A fitted model's guesses for known or invented materials (not first-principles results)

Within ML-DFT (r2SCAN), the α-Ga2O3(0001)–silver interface is found to have an interface energy E_int of 1.52 J/m2.